A fitted model's guesses for known or invented materials (not first-principles results)

Compound & Functional & Remark & Estimated optical band gap E_g from the Tauc plot [eV] \\
\hline
amorphous Si0.81P0.19OxNy (N/(N+O) = 0.26) & ML-r²SCAN with HSE06's shift & a learned potential made the glass; this method failed a lab check & 5.71 \\
amorphous Si0.69B0.21Zr0.1O1.895 & ML-r²SCAN with HSE06's shift & a learned potential made the glass; this method failed a lab check & 6.28 \\